ML-r2SCAN meta-GGA predicts that magnesium diiodide (No. 61) has a heat of formation of -1.19 eV/atom.

ML-r2SCAN meta-GGA gives Mg8Zn2Ga (No. 186) a heat of formation of -0.06 eV/atom.

ML-r2SCAN meta-GGA gives HfZr2Ni4Bi4 (No. 8) a heat of formation of -0.40 eV/atom.

ML-r2SCAN meta-GGA gives Ni(BH4)2 (No. 142) a heat of formation of -0.02 eV/atom.

ML-r2SCAN meta-GGA gives Mg3AgSc12 (No. 67) a heat of formation of 0.02 eV/atom.

ML-r2SCAN meta-GGA gives CaZn2O (No. 52) a heat of formation of -1.39 eV/atom.

ML-r2SCAN meta-GGA gives Y5Si2Bi (No. 140) a heat of formation of -0.80 eV/atom.

ML-HSE06 hybrid DFT predicts that InGe (P63/mmc) has a heat of formation of 0.14 eV/atom.